Estimated by a model fitted to DFT

CsCl-type NdCd (100)/bcc W (100) by estimated r²SCAN+rVV10 → ideal work of separation 3.37 J m-2
Pm-3m CoAl(110) on Fm-3m Ni(110) by estimated r²SCAN+rVV10 → ideal work of separation 4.18 J m-2
cubic FeRh (110)/CdSb-type ZnAs (100) by estimated r²SCAN+rVV10 (remark: this method failed a lab check: work of separation) → ideal work of separation 1.9 J m-2
tetragonal TiGa₃ (101)/tetragonal Ti₂N (110) by estimated r²SCAN+rVV10 → ideal work of separation 3.85 J m-2
film of Bi (0001) on Sr₂TiO₄ (001) (K2NiF4 type) by estimated r²SCAN+rVV10 (remark: this method failed a lab check: a work of adhesion's change between two substrates) → ideal work of separation 0.36 J m-2
R-3m Bi2Te2Se(0001) on P63mc CdS(0001)A by estimated r²SCAN+rVV10 → ideal work of separation 0.26 J m-2
orthorhombic SrSn (111)/tetragonal NbP (001) by estimated r²SCAN+rVV10 → ideal work of separation 2.59 J m-2
Fm-3m ThN(100) on P-43m Cu3VS4(110) by estimated r²SCAN+rVV10 (remark: this method failed a lab check: work of separation) → ideal work of separation 1.54 J m-2
P-3m1 SnS2(0001) on Cmcm InVO4(010) by estimated r²SCAN+rVV10 → ideal work of separation 0.22 J m-2
hexagonal Mo₂GaC (0001)/orthorhombic InGaN₂ (100) [wurtzite (11-20)] by estimated r²SCAN+rVV10 (remark: this method failed a lab check: work of separation) → ideal work of separation 3.55 J m-2
AlB2-type ThNi₂ (10-11)/cubic AuZn (100) by estimated r²SCAN+rVV10 → ideal work of separation 2.73 J m-2
α-Pt₂Si (112)/cubic Ge (100) by estimated r²SCAN+rVV10 (remark: this method failed a lab check: work of separation) → ideal work of separation 2.49 J m-2
I4/mmm Ca2ZnN2(001) on P42/mnm ZnF2(100) by estimated r²SCAN+rVV10 → ideal work of separation 0.72 J m-2
cubic RhSi (110)/hexagonal Co (0001) by estimated r²SCAN+rVV10 → ideal work of separation 3.71 J m-2
tetragonal Nb₅Ge₃ (110)/cubic MgPd (110) by estimated r²SCAN+rVV10 → ideal work of separation 2.79 J m-2
hexagonal LaZn₅ (0001)/cubic PdCu₃ (111) by estimated r²SCAN+rVV10 → ideal work of separation 3.33 J m-2
P4/mmm FePt(100) on P6222 TaGe2(10-11) by estimated r²SCAN+rVV10 → ideal work of separation 3.78 J m-2
tetragonal NbP (001)/tetragonal Mo₅Si₃ (110) by estimated r²SCAN+rVV10 → ideal work of separation 4.8 J m-2
bcc Li (110)/hexagonal NbB₂ (10-11) by estimated r²SCAN+rVV10 → ideal work of separation 2.21 J m-2
tetragonal Hf₂Ge (101)/orthorhombic BaPd (111) by estimated r²SCAN+rVV10 → ideal work of separation 1.83 J m-2
orthorhombic Mo₂C (010)/orthorhombic Pd₂B (010) by estimated r²SCAN+rVV10 → ideal work of separation 3.32 J m-2
F-43m SiC(111)A on R-3 Ba2BiSbO6(0001) by estimated r²SCAN+rVV10 → ideal work of separation 2.7 J m-2
cubic AlP (110)/trigonal CaI₂ (0001) by estimated r²SCAN+rVV10 → ideal work of separation 0.19 J m-2
I4/mmm In(001) on Fm-3m ThP(100) by estimated r²SCAN+rVV10 → ideal work of separation 1.11 J m-2
bcc Nb (111)/trigonal MgBe₂N₂ (0001) by estimated r²SCAN+rVV10 (remark: this method failed a lab check: work of separation) → ideal work of separation 1.89 J m-2
I4/m Nb4N5(001) on P4/nmm BaHBr(001) by estimated r²SCAN+rVV10 (remark: this method failed a lab check: work of separation) → ideal work of separation 0.51 J m-2
film of Mo (110) on ZrO2-terminated BaZrO₃ (001) (cubic perovskite type) by estimated r²SCAN+rVV10 (remark: this method failed a lab check: a work of adhesion's change between two substrates) → ideal work of separation 1.44 J m-2
film of Sc (0001) on N-terminated Ta₂N (−12−11) (ε-Fe2N type) by estimated r²SCAN+rVV10 (remark: this method has passed no lab check, and failed one on pairs that react) → ideal work of separation 4.01 J m-2
cubic CdF₂ (110)/orthorhombic La₂TiO₅ (001) by estimated r²SCAN+rVV10 → ideal work of separation 1.98 J m-2
TaN (10-11) (P-6m2)/rock-salt KF (100) by estimated r²SCAN+rVV10 (remark: this method failed a lab check: work of separation) → ideal work of separation 0.78 J m-2
FeB-type ZrGe (001)/TiSi₂ (111) (Fddd) by estimated r²SCAN+rVV10 → ideal work of separation 2.16 J m-2
P213 CoSi(100) on Cmc21 WP2(010) by estimated r²SCAN+rVV10 → ideal work of separation 2.01 J m-2